LaSi2Te4Pd9Pt2 (P4/nmm), (1 0 0) facet / ML-r2SCAN meta-GGA / average surface stress (fxx + fyy)/2 (positive in tension): 0.94 N/m